Estimates, from a fitted model

For each compound: ML-estimated bulk modulus B [GPa]; ML-estimated heat conductivity [W/(m K)]
Pd3EuSe4: 87, 2.32
Fe0.774Ga1.806Al0.25O4: 204, 5.5
NaTaCl6·3H2O: 13.1, 0.87
CrZn2Mn4SeF13: 87, 1.66
OPt2Ti4: 220, 2.65
RuPbBrO2: 59, 1.60
Mn3Sn7: 60, 9.7
NdCsF4: 44.3, 1.67